Machine-learning estimates, not calculations

ML-r2SCAN+rVV10 gives the orthorhombic AlGaN<sub>2</sub>(010) [wurtzite (10-10)]/L-Mg<sub>2</sub>NF(101) interface a work of separation W<sub>sep</sub> of 1.4 J/m2.

ML-r2SCAN+rVV10 predicts that the hexagonal ScB<sub>2</sub>(11-20)/tetragonal CuGaSe<sub>2</sub>(103) interface (remark: this method failed a lab check: work of separation) has a work of separation W<sub>sep</sub> of 1.9 J/m2.

ML-r2SCAN+rVV10 gives the orthorhombic AuSn<sub>4</sub>(110)/cubic SrPd<sub>2</sub>(111) interface a work of separation W<sub>sep</sub> of 2.1 J/m2.

ML-r2SCAN+rVV10 gives a Tl(0001)/polar orthorhombic hafnia-type HfO<sub>2</sub>(110) stack (remark: this method failed a lab check: a work of adhesion's change between two substrates) a work of separation W<sub>sep</sub> of 0.8 J/m2.

ML-r2SCAN+rVV10 predicts that a Ni(111)/CaF<sub>2</sub>(110) stack (remark: this method failed a lab check: a work of adhesion's change between two substrates) has a work of separation W<sub>sep</sub> of 0.6 J/m2.

ML-r2SCAN+rVV10 predicts that the D019 Ti<sub>3</sub>Al(0001)/tetragonal Ti<sub>5</sub>Te<sub>4</sub>(100) interface has a work of separation W<sub>sep</sub> of 1.5 J/m2.

ML-r2SCAN+rVV10 predicts that the orthorhombic Ta<sub>5</sub>B<sub>6</sub>(010)/ferroelectric orthorhombic HfO<sub>2</sub>(100) interface (remark: this method failed a lab check: work of separation) has a work of separation W<sub>sep</sub> of 1.7 J/m2.

ML-r2SCAN+rVV10 gives Cmcm ZrSi2(010) on Pm-3m LaAlO3(110) (remark: this method failed a lab check: work of separation) a work of separation W<sub>sep</sub> of 1.9 J/m2.